| compound | symmetry | case | functional | result |
|---|---|---|---|---|
| KRhU₂S₄ (potassium rhodium uranium sulfide) | Cmcm | (010) slab | ML-DFT (r2SCAN) | r2SCAN-calculated adsorption energy E_ads for COOH -0.71 eV |
| intermetallic Zr₂Pd₃Ag₃ | R32 | (101̄0) slab | ML-BEEF-vdW, on RPBE's structures | ΔE_OH* (BEEF-vdW) -1.62 eV |
| intermetallic Nb₂PtAl | Fm3̄m | (110) slab | ML-RPBE | ΔE_N (RPBE) -1.93 eV |
| CuFeS4 | P2/m | (001) surface | ML-RPBE | energy of adsorption of COOH (GGA-RPBE) -0.08 eV |
| Mn2FeGe3 | P21/c | (010) surface | ML-RPBE | ΔE_H (RPBE) -0.22 eV |
| Sc6Mg6ReAu11Sn12 | Pm | (100) surface | ML-DFT (r2SCAN) | r2SCAN-calculated adsorption energy E_ads for H₂O -0.81 eV |
| AlGeS₃ | R3̄ | (83̄5̄2) slab | an ML model of the study of adsorption in HSE06 (starting from r2SCAN+rVV10's structures) | ΔE_H* (HSE06) 0.61 eV |
| Ca₃Pt₃Pb₄S₄ (calcium platinum lead sulfide) | R3̄m | (101̄4) slab | ML-DFT (r2SCAN) | E_ads(Cl) from r2SCAN -1.44 eV |
| α-NdB₃O₆ | - | (101̄) slab | ML-RPBE | ΔE_H (RPBE) 2.09 eV |
| intermetallic Ni₃Pt | Pm3̄m | (111) slab | ML-RPBE | ΔE_O (RPBE) 0.36 eV |
| PdV₂F₄ (palladium vanadium fluoride) | Fd3̄m | (100) slab | an ML model of the study of adsorption in HSE06 (starting from r2SCAN+rVV10's structures) | energy of adsorption of CO from the Heyd–Scuseria–Ernzerhof (HSE06) functional -0.86 eV |
| intermetallic Ag₇Al₃ | Amm2 | (111) slab | an ML model of the study of adsorption in HSE06+D4 (starting from r2SCAN's structures) | energy change on nitrogen adsorption using the HSE06 hybrid functional with Grimme's D4 dispersion 0.00 eV |
| FeRu₄Si₃ (iron ruthenium silicide) | P4/mmm | (113) slab | ML-DFT (r2SCAN) | r2SCAN-calculated adsorption energy E_ads for NH₃ -1.03 eV |
| HfPtGe (hafnium platinum germanide) | F4̄3m | (100) slab | ML-RPBE | ΔE_C (RPBE) 2.42 eV |
| intermetallic Ti₄Mo₆RhAu | P2₁/m | (001) slab | an ML model of the study of adsorption in HSE06 (starting from r2SCAN's structures) | ΔE_H* (HSE06) -0.45 eV |
| Ba₅Bi₂S₂ (barium bismuth sulfide) | Cmc2₁ | (310) slab | ML-RPBE | ΔE_C (RPBE) 3.99 eV |
| Cu₆Al₃Ta₂LaF₆ | P6/mmm | (101̄0) slab | ML-DFT (r2SCAN) | E_ads(H) from r2SCAN -0.65 eV |
| C₅H₇NO₅S | P2₁/c | (100) slab | ML-RPBE | ΔE_H (RPBE) 0.76 eV |
| Cu5NiMn6O16 | C2221 | (110) surface | ML-DFT (r2SCAN) | E_ads(H) from r2SCAN -1.12 eV |
| TiAu4Cd3 | I4/mmm | (114) surface | ML-DFT (r2SCAN) | E_ads(O) from r2SCAN -1.16 eV |
| intermetallic Ir₂Al₉ | P2₁/c | (001) slab | ML-DFT (r2SCAN) | E_ads(F) from r2SCAN -2.21 eV |
| AgBiO₂ (silver bismuth oxide) | C2/c | (010) slab | ML-DFT (r2SCAN) | E_ads(Cl) from r2SCAN 0.22 eV |
| Zr₃Sn₂N₂ (zirconium tin nitride) | R3̄m | (011̄8) slab | an ML model of the study of adsorption in HSE06+D4 (starting from r2SCAN's structures) | energy change on oxygen adsorption using the HSE06 hybrid functional with Grimme's D4 dispersion -1.36 eV |
| intermetallic Rh₂Cd | Cmcm | (001) slab | an ML model of the study of adsorption in HSE06+D4 (starting from r2SCAN's structures) | energy of adsorption of H₂O from the D4-corrected HSE06 hybrid functional -0.44 eV |